{"compound": "RbLaS2", "space_group": "R-3m", "system": "neutral S vacancy, S-rich", "method": "ML-r²SCAN+rVV10", "energy of formation [eV]": 5.28}